Machine-learning estimates, not calculations

* rock salt TaC in Fm-3m, diffusion of tantalum-site scandium via tantalum vacancies: ML-estimated r2SCAN migration barrier 4.83 eV
* orthorhombic YF3 in Pnma, boron interstitial migration, triply positive: ML-predicted r2SCAN migration barrier 1.07 eV
* SrTiO3 in I4/mcm, Se migration by the interstitial mechanism, tetragonal, charge +2: ML-estimated r2SCAN migration barrier 1.19 eV
* 4H-SiC in P63mc, diffusion of silicon-site oxygen via silicon vacancies, singly negative: ML-predicted HSE06 migration barrier 6.81 eV